Estimates for ideal, clean interfaces

| Formula | Method | Remark | Work of separation [J/m²] |
|---|---|---|---|
| hexagonal BN(0001) covered by cubic La(111) | estimated r²SCAN+rVV10 | this method failed a lab check: work of separation | 0.39 |
| orthorhombic ScGe(010) covered by cubic LaRu2(111) | estimated r²SCAN+rVV10 | - | 2.04 |